formula	symmetry	method	lowest plasma frequency [eV]
Y2Ag7Ir3	P21/c	ML-r2SCAN meta-GGA	2.69
Ba2Au3AlGe4	P-4m2	ML-r2SCAN meta-GGA	2.33
K3ScSb	Pmn2_1	ML-r2SCAN meta-GGA	0.69
IrRh2Mo	Ama2	ML-r2SCAN meta-GGA	4.36
Mg2Y3Ge4	C2/m	ML-r2SCAN meta-GGA	1.99
Y10Sb3Te3	P-62m	ML-r²SCAN+rVV10	2.10
Rh4HfB4	P6_3mc	ML-r2SCAN meta-GGA	1.94
AgCu8GaBe3Ti3	P6_3/mmc	ML-r2SCAN meta-GGA	2.80
Sr3CaLa16Y20	C2/m	ML-r2SCAN meta-GGA	1.38
Mo2Ti4Ge3C3	C2/c	ML-r2SCAN meta-GGA	2.55
Ag18Cu4Al2Mg3	C2/m	ML-r2SCAN meta-GGA	6.55
InLa6TeAsN2	P-4m2	ML-r²SCAN+rVV10	1.20
MgLa8Ge2	Immm	ML-r2SCAN meta-GGA	2.08
Zn5Pt6V	C2/m	ML-r2SCAN meta-GGA	2.61
Sc3IrPd2	Cmmm	ML-r2SCAN meta-GGA	4.83
Pd3Fe5AlCa2	C2/m	ML-r2SCAN meta-GGA	2.73
NbCuScSi2	I-4m2	ML-r2SCAN meta-GGA	3.02
PtIrRuV	Pmmm	ML-r2SCAN meta-GGA	5.19
YPdTb4	C2/c	ML-r2SCAN meta-GGA	1.66
Rh3Pd7Ag	P3m1	ML-r2SCAN meta-GGA	3.98
Sc4Cr3Ni8P3	I-4m2	ML-r2SCAN meta-GGA	0.83
AgPt6Rb2Si	R-3m	ML-r2SCAN meta-GGA	1.07
Sn11Ni6La5	Cmmm	ML-r2SCAN meta-GGA	1.58
Ga5Pd3Sr2	Ibam	ML-r2SCAN meta-GGA	3.02